Calculated results with some random noise added

approximate hybrid DFT (HSE06) run on monoclinic HfO2 [P21/c], La on Hf's site next to S on O's site (remark: a level of La_Hf–S_O may be missing) finished: association energy (n-type limit, EF = Ec, positive if bound) = 0.61 eV